We used a machine-learned model to estimate what the named method would give for every value below; these are not calculations or measurements. Some random noise has been added.

ML-predicted HSE06 predicts the defect-pair binding energy (all species neutral, positive for attraction) for interstitial Cu with the S_i defect as its nearest neighbour in zinc-blende GaP to be about 1.0 eV.
[ML-predicted r2SCAN] The relaxed film-substrate work of separation for CuPd(110) on PbF2(111) (fluorite structure) with 0.30 ML of B trapped beneath the film (remark: not checked against measurements) is 0.5 J/m2.
Estimated pair binding energy for an extra H atom between lattice sites with a single Se atom replacing O as its nearest neighbour in HfO2 (Pca21) (remark: all defects neutral) (ML-predicted HSE06): 0.1 eV.
Note on the Li interstitial and a single Sr atom replacing Si on neighbouring sites in SiGe, ordered as zinc blende (the real alloy is random): pair stabilization energy (energy saved by combining two neutral defects into a neutral complex) with ML-predicted HSE06 is 1.9 eV.
Within the ML-predicted r2SCAN approximation, the separation energy per unit area (after relaxation, impurity kept on the side that minimizes the energy) for an interface holding 8.8 atoms of Cl per square nanometre between TiAl(101) and Pd-ended delafossite-type PdCoO2(0001) (remark: not checked against measurements) takes the value 0.74 J/m2.
The ML-predicted r2SCAN value of the best-site segregation energy for Ni on Si(001) with interstitial N at the interface (remark: an idealized interface) is -1.7 eV.
Question: For one As atom in place of a host Se atom and O at a site normally held by Se in adjacent positions in the monolayer MoSe2 lattice, what is the neutral-state binding energy in ML-predicted HSE06? Answer: 0.3 eV.
This section concerns Au(111) on HfN(110) (rock salt structure) with 9.7 atoms of B per square nanometre trapped beneath the film (remark: this method has passed no lab check, and failed one on pairs that react), whose relaxed separation energy per unit area in ML-predicted r2SCAN+rVV10 is 2.7 J/m2.
Q: What is the ML-predicted HSE06 neutral-state binding energy for Mg on a host lattice site immediately neighbouring one N atom in an interstitial position in Si? A: about 1.63 eV.
For the first-neighbour pair formed by the Au interstitial and H at an interstitial site in germanium, the pair dissociation energy (energy needed to split the neutral pair into isolated neutral defects) at the ML-predicted HSE06 level of theory is 1.5 eV.
For Hf at an interstitial site at the interface between Os and Si(001) (remark: an idealized interface), we find the ML-predicted r2SCAN segregation energy (negative when the best interface site is more stable than a site inside the semiconductor) to be about -3.28 eV.
The short answer is that the ML-predicted r2SCAN relaxed interfacial work of separation for the W(110)/cubic perovskite-type SrMoO3(110) interface with 3/4 ML of N (remark: not checked against measurements) is about 1.5 J/m2.
We report the ML-predicted r2SCAN segregation energy (dopant energy at the best interface site minus that inside the semiconductor) for S occupying one Si site at an interface site in the Cd/Si(001) stack (remark: an idealized interface) as -2.56 eV.
Entry for the first-neighbour pair formed by substitutional Li on the Si site and N on the C sublattice in SiC (P63mc): ML-predicted HSE06 pairing energy (isolated neutral defects minus neutral pair, positive if bound) = about 3.9 eV.
This section concerns the Ni_i defect placed at the Mo3Ga-on-Si(001) interface (remark: an idealized interface), whose minimum segregation energy (interface minus semiconductor interior, at the most favourable site) in ML-predicted r2SCAN is about -2.36 eV.
What does ML-predicted HSE06 give for the pair binding energy of one Pd atom in place of a host Al atom next to one In atom in place of a host Al atom in wurtzite AlN (remark: all defects neutral)? 0.71 eV.
Method: ML-predicted HSE06; property: binding energy (drop in energy from two distant neutral defects to one neutral pair); structure: substitutional Al on the Si site with H on the Ge sublattice as its nearest neighbour in SiGe, ordered as zinc blende (the real alloy is random); value: about 1.5 eV.
The ML-predicted HSE06 data give the pair binding energy (energy of the isolated neutral defects minus that of the neutral pair) for the nearest-neighbour pair of Pt at a site normally held by Ge and an extra N atom between lattice sites in SiGe as 1.1 eV.
